Estimates for ideal, clean interfaces

According to surrogate r²SCAN+rVV10, P63/mmc CuS(0001) on P63/mmc Be(10-10) has a work of separation of 2 J/m².

At the surrogate r²SCAN+rVV10 level, marcasite-type NiSb2(010) covered by cubic SrTl(111) shows a work of separation of 1.7 J/m².

At the surrogate r²SCAN+rVV10 level, rhombohedral Al2O3(0001) covered by hexagonal WB2(0001) (remark: this method failed a lab check: work of separation) shows a work of separation of 1.7 J/m².

At the surrogate r²SCAN+rVV10 level, cubic SrS(100) covered by fcc Rh(110) (remark: this method failed a lab check: work of separation) shows a work of separation of 1.5 J/m².